Calculated results with some random noise added

Q: What does approximate r2SCAN meta-GGA give for interstitial vanadium diffusion in zinc-blende InP (doubly positive, unpaired electrons: 3)?
A: The migration barrier for 3D percolation is 0.8 eV.